Estimated by a model fitted to DFT

With estimated HSE06, we obtain for a complex of a substitutional Ni impurity at the Ca site and a substitutional Cu impurity at the Ca site in calcium fluoride [Fm-3m] a binding energy (positive if they attract) (between neutral defects) of 0.54 eV.

With ML-estimated HSE06, we obtain for a complex of a substitutional Te impurity at the N site and a substitutional P impurity at the N site in alpha-gallium(III) nitride a binding energy (positive if they attract) (P_N(0) + Te_N(+1) → P_N–Te_N(+1)) of 0.05 eV.

With surrogate HSE06, we obtain for a complex of the Na interstitial and Be on a lattice site in cubic diamond (carbon) a binding energy (positive if they attract) (Be_C(0) + Na_i(+1) → Be_C–Na_i(+1)) of 1.81 eV.

With surrogate HSE06, we obtain for Zr on Al's site next to interstitial Ni in wurtzite AlN [P63mc] a binding energy (positive if they attract) (Zr_Al(+1) + Ni_i(0) → Zr_Al–Ni_i(+1)) of 0.4 eV.

With ML-predicted HSE06, we obtain for Al on Si's site next to Ba on Si's site in 4H-SiC [P63mc] a binding energy (positive if they attract) (Fermi level at mid-gap) of 0.16 eV.

Calculations on a complex of a substitutional Sn impurity at the Hf site and a substitutional La impurity at the Hf site in hafnia [Pca21] with ML-predicted HSE06 yield a binding energy (positive if they attract) (La_Hf(0) + Sn_Hf(0) → La_Hf–Sn_Hf(0)) of 0.25 eV.

With surrogate HSE06, we obtain for a complex of the Be interstitial and a substitutional Al impurity at the In site in IGZO [P2/m] (alloy in an ordered configuration) a binding energy (positive if they attract) (Fermi level at the valence band's top) of 0.26 eV.

Calculations on Y on Al's site next to Y on Al's site in theta-Al2O3 [C2/m] with ML-HSE06 yield a binding energy (positive if they attract) (Y_Al(0) + Y_Al(+1) → Y_Al–Y_Al(+1)) of 0.13 eV.

Calculations on a complex of a substitutional Nb impurity at the Si site and a substitutional B impurity at the Si site in α-quartz silicon dioxide [P3221] with ML-estimated HSE06 yield a binding energy (positive if they attract) (B_Si(-1) + Nb_Si(+1) → B_Si–Nb_Si(0)) of 1.52 eV.

Calculations on B on Ge's site next to interstitial N in diamond-cubic Ge [Fd-3m] with estimated HSE06 yield a binding energy (positive if they attract) (Fermi level at the conduction band's bottom) of 0.45 eV.

Calculations on a complex of a substitutional C impurity at the In site and a substitutional Be impurity at the In site in cubic indium(III) oxide with ML-estimated HSE06 yield a binding energy (positive if they attract) (between neutral defects) of 2.35 eV.

Calculations on P on As's site next to Zr on Ga's site in zinc-blende GaAs [F-43m] with ML-HSE06 yield a binding energy (positive if they attract) (between neutral defects) of 0.05 eV.